Q: What does ML-r2SCAN with HSE06's shift give for melt-quenched amorphous AgTeSe (atomic ratio Ag:Te:Se = 13:38:49) (remark: a learned potential made the glass; this method failed a lab check)?
A: The predicted Tauc bandgap E_g is 0.5 eV.